Within ML-hybrid DFT (HSE06), ordered Ba₀.₅Sr₀.₅Be₂N₂ (P4/mbm) is found to have a predicted bandgap energy of 2.51 eV.
SrICl (Pnma) was studied in ML-hybrid DFT (HSE06), where its predicted bandgap energy equals 5.08 eV.
Rb₂As₂Se₃S₂O (Immm) was studied in ML-hybrid DFT (HSE06), where its predicted bandgap energy equals 2.07 eV.
scheelite-type rubidium metaperiodate was studied in ML-hybrid DFT (HSE06), where its predicted bandgap energy equals 4.59 eV.
Within ML-hybrid DFT (HSE06), LiAl₅Te₈ (P4̄2m) is found to have a predicted bandgap energy of 2.01 eV.
RbNa3Pa4O12 (Im-3) was studied in ML-hybrid DFT (HSE06), where its predicted bandgap energy equals 4.88 eV.
Within ML-PBE0, Ba2GaTaO6 (I4/m) is found to have a predicted bandgap energy of 6.37 eV.
Within ML-hybrid DFT (HSE06), (SF3)(BF4) (Cmcm) is found to have a predicted bandgap energy of 7.60 eV.
Within ML-hybrid DFT (HSE06), ordered Hg₀.₄Cd₀.₂Zn₀.₄Te (C2) is found to have a predicted bandgap energy of 1.10 eV.
Within ML-hybrid DFT (HSE06), TmPtP (P-6m2) (remark: 4f levels left out) is found to have a predicted bandgap energy of 0.00 eV.
Cs₁₄Si₂Sn₃I₁₈Br₆ (R3̄) was studied in ML-hybrid DFT (HSE06), where its predicted bandgap energy equals 2.56 eV.
Ca₄AlN (Cmcm) was studied in ML-hybrid DFT (HSE06), where its predicted bandgap energy equals 0.00 eV.
Cs₂LiPO₄ (R3m) was studied in ML-hybrid DFT (HSE06), where its predicted bandgap energy equals 6.17 eV.
C₁₂H₂₁NO₄ (P1) was studied in ML-hybrid DFT (HSE06), where its predicted bandgap energy equals 6.32 eV.
Hf2Ni2GaSb (I-42d) was studied in ML-HSE06 with spin-orbit coupling, where its predicted bandgap energy equals 0.58 eV.
Within ML-hybrid DFT (HSE06), SrPd(SeO₄)₂ (R3̄) is found to have a predicted bandgap energy of 3.67 eV.